Surrogate-model predictions

compound; symmetry; system; theory; remark; result
4H-SiC; -; nearest-neighbor pair of a Si vacancy and a P_C substitution; ML-HSE06; shallow levels aren't counted; transition level above valence band (+1/0) 0.45 eV
polar orthorhombic HfO2; -; Ba on Hf's site next to Sn on Hf's site; ML-HSE06; shallow levels aren't counted; +1/0 level, VBM-referenced 0.73 eV
hafnon, HfSiO4; -; B on Hf's site next to La on Si's site; ML-HSE06; shallow levels aren't counted; ε(-1/-2) above the valence band maximum 2.4 eV
monoclinic ZrO2; P21/c; one Nb atom in place of a host Zr atom in the first coordination shell of one N atom in an interstitial position; surrogate HSE06; shallow levels aren't counted; transition level above valence band (-2/-3) 4.93 eV
zincite (ZnO); -; interstitial N atom adjacent to N occupying one O site; surrogate HSE06; shallow levels aren't counted; 0/-1 charge-state transition energy above the VBM 2.49 eV
wurtzite GaN; -; V_Ga vacancy paired with interstitial Cu; ML-HSE06; shallow levels aren't counted; position of the +2/+1 level above the VBM 0.03 eV
zinc-blende SiGe; F-43m; Ag on Si's site next to S on Ge's site, an ordered alloy; ML-predicted HSE06; shallow levels aren't counted; E(+1/0) − E_VBM 0.32 eV
crystalline InGaZnO4, with Ga and Zn ordered in rows; -; Y_Zn-V_Zn complex; estimated HSE06; shallow levels aren't counted; transition level above valence band (+2/+1) 0.73 eV